ML-r²SCAN+rVV10 gives RbLiTlBr3 (space group P21/m) an electron effective mass m* of 0.84 m₀.
ML-r²SCAN+U gives VO(BrO4) (space group P4/n) a formation energy per atom of -1.09 eV/atom.
an ML model of the study of adsorption in HSE06 (starting from r²SCAN's structures) predicts that a (103) slab of Pt2ZnB2 (space group I4/mmm) has a DFT-HSE06 adsorption energy of atomic hydrogen of -0.46 eV.
ML-r²SCAN+U gives Ni2Pt3O8 (space group C2/m) (for T = 300 K) a lattice thermal conductivity κ_pure of isotopically pure material of 29.0 W/m-K.
ML-r²SCAN gives CsPdRhF6 (space group P21/c) a hole mass of 9.4 m₀.
ML-r²SCAN+rVV10 predicts that tetragonal Li2CN2(213) on an orthorhombic InS(100) substrate (remark: this method failed a lab check) has a work of separation of 0.30 J/m^2.
ML-HSE06 with spin–orbit coupling gives MgS/Si0.34375Ge0.65625 on Ge(110) (remark: this method failed a lab check) a band offset CBM(Si0.34375Ge0.65625) − CBM(MgS) of -0.52 eV.
ML-r²SCAN gives a (101) slab of ZrNi2B2C (space group I4/mmm) a γ_surf of 2.45 J/m^2.
ML-r²SCAN+rVV10 predicts that the HfTe2–ML α-In2Se3 (octahedral In down) interface has an unrelaxed separation energy per unit area of 0.29 J/m^2.
an ML model of a learned potential gives Ge23As12Te65 glass (at.%) a mass density ρm of 5.29 g/cc.
ML-HSE06 gives Sb4Se (space group P-421c) a predicted VBM–CBM gap of 0.23 eV.
ML-r²SCAN+rVV10 with HSE06 band edges gives monolayer ZrS2 on Tl(10-10) (remark: this method failed a lab check) a Schottky barrier height for electrons of 0.28 eV.
ML-r²SCAN gives AgSc5S8 (space group F-43m) a total (electronic + ionic) dielectric constant of 14.5.
ML-r²SCAN predicts that a (010) slab of Pb2Ta2O7 (space group Cmc21) has a VBM depth below vacuum of 6.46 eV.
ML-r²SCAN with HSE06 band edges gives an aluminum-on-germanium substitution (Al(Ge)) in Cu2CdGeSe2S2 (space group C2) (remark: further charges may be stable) a (0/−) CTL above the VBM of 0.04 eV.
ML-r²SCAN+rVV10 gives amorphous Sr60Ti20Si20 oxide (remark: a learned potential made the glass) an elastic modulus of 63 GPa.